Machine-learning estimates, not calculations

| Crystal | Case | Functional | Result |
|---|---|---|---|
| monoclinic HfO2 | F on O's site next to interstitial Cu | ML-HSE06 | reaction energy gain for F_O(+1) + Cu_i(+1) → F_O–Cu_i(+2) -0.09 eV |
| silicon | F_Si-Zn_Si complex | ML-estimated HSE06 | binding energy of the pair in charge state -1 2.55 eV |